{"formula": "monolayer PdSe2 on PdBi2", "xc": "ML-r2SCAN+rVV10", "unrelaxed interfacial cleavage energy [J/m2]": 0.4}